Properties predicted by machine learning

CoMn2(PO4)3 [R-3] by ML-r²SCAN+U shifted to the HSE06 gap -> predicted excess of the optical onset over the energy gap 0.110 eV
SnCuBaLiS4 [I-4] by ML-r²SCAN shifted to the HSE06 gap + SOC -> predicted excess of the optical onset over the energy gap 0.107 eV